Surrogate-model predictions

Task: estimate the ML-HSE06 hybrid DFT result for Si-site F paired with Si-site P (F_Si–P_Si) in 4H-SiC.
Answer: E_bind (F_Si⁻³ + P_Si⁺¹ → (F_Si–P_Si)⁻², positive = bound) 1.96 eV

Task: estimate the estimated HSE06 hybrid DFT result for Hf-site Lu paired with Hf-site Mg (Lu_Hf–Mg_Hf) in monoclinic HfO₂.
Answer: E_bind (Lu_Hf⁻¹ + Mg_Hf⁻² → (Lu_Hf–Mg_Hf)⁻³, positive = bound) -0.33 eV

Task: estimate the ML-HSE06 hybrid DFT result for Al-site Sn paired with Al-site Y (Sn_Al–Y_Al) in sapphire (Al₂O₃).
Answer: E_bind (Sn_Al⁻¹ + Y_Al⁰ + e⁻ → (Sn_Al–Y_Al)⁻², positive = bound) 0.37 eV